Estimates, from a fitted model

Columns: ML-estimated coefficient of thermal conductivity [W m⁻¹ K⁻¹]; ML-estimated Debye temperature [kelvins]; ML-estimated bulk modulus [GPa]; ML-estimated enthalpy of formation [eV/atom]
FeNiSn: 24.5 310 121 -0.13
KTa₀.₆₆Nb₀.₃₄O₃: 6.9 490 163 -2.89
BeSnAs₂: 11.1 350 70 -0.19
KSm(TeO₄)₂: 2.48 340 83 -1.94
FeRh2S4: 4.84 330 102 -0.52
TbMg₂Sb₂: 3.33 260 46.2 -0.80
CeFe₄Sb₁₁.₅₅P₀.₄₅: 1.94 310 91 -0.25
AgPS₂: 0.72 200 30.7 -0.26
Y₃Sc₅O₁₂ [Ia3̄d]: 7.9 610 170 -3.95
Rb3ReF7: 0.99 220 30.0 -2.75
B₀.₀₁Ga₀.₉₉As: 22.9 350 76 -0.40
NaCuSb [Pnma]: 11.4 230 37.0 -0.27
RbYb3F10: 1.92 310 62 -4.06
MgSb₂F₁₂: 2.23 290 22.0 -2.63
Nd₂Si₂Se₇: 0.79 220 44.3 -1.33
Na₆CoTe₂: 1.61 200 21.3 -0.59
Ag₉SbTe₆: 0.207 140 43.4 -0.14
NaTlS: 0.89 160 19.9 -0.76
Hg₂SiS₄: 0.72 190 42.2 -0.50
Pr₂Si₂S₇: 0.99 290 48.3 -1.60
Hf2As3S5: 2.69 220 31.8 -1.09
Li₈Si₂Mo: 2.18 460 36.8 -0.20
LuCl₂: 7.3 190 26.4 -2.21
La₆Sb₀.₀₅In₀.₉₅S₄: 4.66 230 69 -1.87